Q: What does ML-r2SCAN with hybrid band edges give for amorphous Ti0.7Si0.3O2 on monolayer MoSe2 (remark: a learned potential made the glass; this method failed a lab check)?
A: The conduction band offset (CBO, Ti0.7Si0.3O2 relative to MoSe2) is 0.4 eV.